The following values are all machine-learning estimates of the named functional's results, rather than calculations or measurements. Some random noise has been added.

For a system consisting of one C atom in an interstitial position and Fe at an interstitial site on neighbouring sites in Si3N4 (P63/m), the ML-predicted HSE06 defect-pair binding energy (all species neutral, positive for attraction) is 4.9 eV.
The table lists the ML-predicted HSE06 binding energy (separated minus paired, all defects neutral) for bulk 2H-WSe2 in which an empty Se lattice site has captured Nb at an interstitial site as 3.1 eV.
The ML-predicted HSE06 prediction for the neutral-state binding energy of an interstitial Li atom and the Mo interstitial side by side in SnO (P4/nmm) is about 0.80 eV.
ML-predicted HSE06 puts the pair stabilization energy (energy saved by combining two neutral defects into a neutral complex) for S at an interstitial site next to the Mo interstitial in wurtzite AlN at 4.4 eV.
Note on a defect pair in GaAs with the Br_As substitutional defect next to Br substituting for As: neutral-pair binding energy with ML-predicted HSE06 is 0.01 eV.
We consider Sc at an interstitial site and the H_O substitutional defect on neighbouring sites in fluorite CeO2 (remark: all defects neutral), for which the ML-predicted HSE06 pairwise binding energy is 2.0 eV.
The pairwise binding energy for S at a site normally held by As and a single Ag atom replacing In side by side in InGaAs2 (remark: all defects neutral), according to ML-predicted HSE06, is 0.71 eV.
We report the ML-predicted HSE06 defect binding energy (pair and separate parts all uncharged, positive means bound) for the nearest-neighbour configuration of C at a site normally held by In and Co at an interstitial site in InP (F-43m) as 2.36 eV.
Result for the nearest-neighbour configuration of Al at an interstitial site and Sn occupying one Y site in bixbyite Y2O3 (remark: all defects neutral), ML-predicted HSE06 level, binding energy: 1.58 eV.
The pair binding strength (energy by which the neutral pair lies below its separate neutral constituents) that ML-predicted HSE06 assigns to a defect pair in TiO2 (I41/amd) with C occupying one O site next to Cr substituting for Ti is 2.0 eV.
Note that the ML-predicted HSE06 pair binding energy (neutral charge states, negative if unbound) for SiO2 containing one F atom in place of a host O atom and a single Sc atom replacing Si as nearest neighbours is 6.6 eV.
